Learned estimates of DFT results for possibly hypothetical materials

According to an ML model of a dielectric-dependent hybrid + SOC, Y0.5Bi0.5LuO3/LaScO3 on BaTiO3(001) (remark: this method failed a lab check) has a valence band offset of Y₀.₅Bi₀.₅LuO₃ with respect to LaScO₃ of 1.15 eV.
According to an ML model of a dielectric-dependent hybrid + SOC, the SrZr₀.₂₅Hf₀.₇₅O₃–SrSnO₃ heterointerface on a (001) LaAl₀.₅Ga₀.₅O₃ substrate (remark: this method failed a lab check) has a valence band offset of SrZr₀.₂₅Hf₀.₇₅O₃ with respect to SrSnO₃ of 0.37 eV.
At the ML model of a dielectric-dependent hybrid + SOC level, the PbSn₀.₇₅Ti₀.₂₅O₃–La₀.₅Bi₀.₅LuO₃ heterointerface on a (001) SrZrO₃ substrate (remark: this method failed a lab check) shows a valence band offset of PbSn₀.₇₅Ti₀.₂₅O₃ with respect to La₀.₅Bi₀.₅LuO₃ of -0.28 eV.
According to an ML model of a dielectric-dependent hybrid + SOC, the Ba₀.₅Sr₀.₅TiO₃–Sr₀.₅Ca₀.₅HfO₃ heterointerface on a (001) SrZr₀.₂₅Ti₀.₇₅O₃ substrate (remark: this method failed a lab check) has a valence band offset of Ba₀.₅Sr₀.₅TiO₃ with respect to Sr₀.₅Ca₀.₅HfO₃ of 0.81 eV.
At the ML model of a dielectric-dependent hybrid + SOC level, the LaScO₃–LaSc₀.₇₅Lu₀.₂₅O₃ heterointerface on a (001) KTaO₃ substrate (remark: this method failed a lab check) shows a valence band offset of LaScO₃ with respect to LaSc₀.₇₅Lu₀.₂₅O₃ of -0.28 eV.
According to an ML model of a dielectric-dependent hybrid + SOC, the β-Ga₂O₃–β-(Al₀.₇₅In₀.₂₅)₂O₃ heterointerface on a (2̄01) β-Ga₂O₃ substrate (remark: this method failed a lab check) has a valence band offset of β-Ga₂O₃ with respect to β-Al₁.₅In₀.₅O₃ of 0.04 eV.
At the ML model of a dielectric-dependent hybrid + SOC level, the β-AlGaO₃–β-AlIn₀.₅Ga₀.₅O₃ heterointerface on a (010) β-Al₀.₂₅In₀.₂₅Ga₁.₅O₃ substrate (remark: this method failed a lab check) shows a valence band offset of β-AlGaO₃ with respect to β-AlIn₀.₅Ga₀.₅O₃ of 0.07 eV.
At the ML model of a dielectric-dependent hybrid + SOC level, the PbHfO₃–K₀.₅Ag₀.₅NbO₃ heterointerface on a (001) BaSnO₃ substrate (remark: this method failed a lab check) shows a valence band offset of PbHfO₃ with respect to K₀.₅Ag₀.₅NbO₃ of 0.36 eV.
At the ML model of a dielectric-dependent hybrid + SOC level, the AgNbO₃–PbSn₀.₇₅Ti₀.₂₅O₃ heterointerface on a (001) PrScO₃ substrate (remark: this method failed a lab check) shows a valence band offset of AgNbO₃ with respect to PbSn₀.₇₅Ti₀.₂₅O₃ of 0.17 eV.
At the ML model of a dielectric-dependent hybrid + SOC level, β-Al0.75In0.5Ga0.75O3/β-AlIn0.25Ga0.75O3 on β-Ga2O3(−201) (remark: this method failed a lab check) shows a valence band offset of β-Al₀.₇₅In₀.₅Ga₀.₇₅O₃ with respect to β-AlIn₀.₂₅Ga₀.₇₅O₃ of 0.36 eV.
According to an ML model of a dielectric-dependent hybrid + SOC, the Sr₀.₅Ca₀.₅SnO₃–PbHfO₃ heterointerface on a (001) Ba₀.₅Pb₀.₅Sn₀.₅Ti₀.₅O₃ substrate (remark: this method failed a lab check) has a valence band offset of Sr₀.₅Ca₀.₅SnO₃ with respect to PbHfO₃ of -1.49 eV.
According to an ML model of a dielectric-dependent hybrid + SOC, the Sr₀.₅Ca₀.₅Hf₀.₇₅Sn₀.₂₅O₃–AgTaO₃ heterointerface on a (001) LaInO₃ substrate (remark: this method failed a lab check) has a valence band offset of Sr₀.₅Ca₀.₅Hf₀.₇₅Sn₀.₂₅O₃ with respect to AgTaO₃ of -1.07 eV.
According to an ML model of a dielectric-dependent hybrid + SOC, the KTa₀.₂₅Nb₀.₇₅O₃–SrHf₀.₂₅Sn₀.₇₅O₃ heterointerface on a (001) BaSn₀.₅Ti₀.₅O₃ substrate (remark: this method failed a lab check) has a valence band offset of KTa₀.₂₅Nb₀.₇₅O₃ with respect to SrHf₀.₂₅Sn₀.₇₅O₃ of 0.69 eV.
At the ML model of a dielectric-dependent hybrid + SOC level, the β-Al₁.₂₅In₀.₂₅Ga₀.₅O₃–β-(Al₀.₂₅Ga₀.₇₅)₂O₃ heterointerface on a (010) β-In₀.₂₅Ga₁.₇₅O₃ substrate (remark: this method failed a lab check) shows a valence band offset of β-Al₁.₂₅In₀.₂₅Ga₀.₅O₃ with respect to β-Al₀.₅Ga₁.₅O₃ of -0.23 eV.
At the ML model of a dielectric-dependent hybrid + SOC level, the PbTiO₃–NaNbO₃ heterointerface on a (001) LaAl₀.₇₅Ga₀.₂₅O₃ substrate (remark: this method failed a lab check) shows a valence band offset of PbTiO₃ with respect to NaNbO₃ of 1.52 eV.
At the ML model of a dielectric-dependent hybrid + SOC level, the AgTaO₃–KTaO₃ heterointerface on a (001) KNbO₃ substrate (remark: this method failed a lab check) shows a valence band offset of AgTaO₃ with respect to KTaO₃ of 0.62 eV.
At the ML model of a dielectric-dependent hybrid + SOC level, the KNbO₃–K₀.₅Na₀.₅SbO₃ heterointerface on a (001) CaHfO₃ substrate (remark: this method failed a lab check) shows a valence band offset of KNbO₃ with respect to K₀.₅Na₀.₅SbO₃ of 0.53 eV.
At the ML model of a dielectric-dependent hybrid + SOC level, the Na₀.₅Ag₀.₅NbO₃–NaTaO₃ heterointerface on a (001) PrScO₃ substrate (remark: this method failed a lab check) shows a valence band offset of Na₀.₅Ag₀.₅NbO₃ with respect to NaTaO₃ of 0.66 eV.
According to an ML model of a dielectric-dependent hybrid + SOC, β-AlGaO3/β-Al0.25In0.25Ga1.5O3 on β-Al0.25Ga1.75O3(−201) (remark: this method failed a lab check) has a valence band offset of β-AlGaO₃ with respect to β-Al₀.₂₅In₀.₂₅Ga₁.₅O₃ of -0.32 eV.
According to an ML model of a dielectric-dependent hybrid + SOC, the NaTa₀.₅Nb₀.₅O₃–K₀.₅Na₀.₅Ta₀.₇₅Nb₀.₂₅O₃ heterointerface on a (001) KTaO₃ substrate (remark: this method failed a lab check) has a valence band offset of NaTa₀.₅Nb₀.₅O₃ with respect to K₀.₅Na₀.₅Ta₀.₇₅Nb₀.₂₅O₃ of 0.07 eV.
According to an ML model of a dielectric-dependent hybrid + SOC, the β-(In₀.₁₂₅Ga₀.₈₇₅)₂O₃–β-(Al₀.₆₂₅Ga₀.₃₇₅)₂O₃ heterointerface on a (001) β-Al₀.₇₅Ga₁.₂₅O₃ substrate (remark: this method failed a lab check) has a valence band offset of β-In₀.₂₅Ga₁.₇₅O₃ with respect to β-Al₁.₂₅Ga₀.₇₅O₃ of 0.27 eV.
According to an ML model of a dielectric-dependent hybrid + SOC, the BiScO₃–PbSn₀.₅Ti₀.₅O₃ heterointerface on a (001) CaTiO₃ substrate (remark: this method failed a lab check) has a valence band offset of BiScO₃ with respect to PbSn₀.₅Ti₀.₅O₃ of 0.11 eV.
At the ML model of a dielectric-dependent hybrid + SOC level, KTa0.25Nb0.75O3/Ba0.5Pb0.5TiO3 on YScO3(001) (remark: this method failed a lab check) shows a valence band offset of KTa₀.₂₅Nb₀.₇₅O₃ with respect to Ba₀.₅Pb₀.₅TiO₃ of -0.87 eV.
At the ML model of a dielectric-dependent hybrid + SOC level, the AgSbO₃–NaTaO₃ heterointerface on a (001) KTa₀.₅Nb₀.₅O₃ substrate (remark: this method failed a lab check) shows a valence band offset of AgSbO₃ with respect to NaTaO₃ of 0.76 eV.